Estimated by a model fitted to DFT

| Compound | Space group | System | Theory | Remark | (+7/+5) thermodynamic transition level above the valence band edge [eV] |
|---|---|---|---|---|---|
| o-hafnia | Pca21 | La–Te complex (La_Hf–Te_O) | ML-estimated DFT-HSE06 | shallow levels aren't counted | 0.6 |